Rough figures, taken from calculations and perturbed at random.

With exchange and correlation described by approximate HSE06, the binding energy (positive if they attract) (between neutral defects) for a nearest-neighbor Si_i–Au_Si pair in diamond cubic Si (Fd-3m) (remark: Au_Si–Si_i(0) has rearranged away from the named sites) is about 3.1 eV.
Estimated migration barrier (along [0 0 1]) for diffusion of interstitial bromine in zircon-type HfSiO4 (1- charge state) (remark: In r2SCAN a form with the displaced host atom further from the guest, or the host further rearranged, lies up to 1.1 eV below the lowest compact form) (approximate HSE06): 0.20 eV.
Evaluating the segregation energy per defect for a Σ19(116) grain boundary in Ir (second configuration) with a vacancy at the tight site with approximate r²SCAN (VASP, on a learned potential's structure, coarse mesh) gives about -1.6 eV.
The approximate r2SCAN prediction for the solute-vacancy binding energy (positive if they attract) of the magnesium–vacancy pair moving on the nickel sublattice in fcc Ni is 0.21 eV.
The hole barrier from the lower sheet into the upper obtained with approximate r²SCAN+rVV10 with HSE06 band edges for a vertical SrFI/HfS2 heterostructure of monolayers (remark: this method failed a lab check: barrier for holes) is about 0.5 eV.
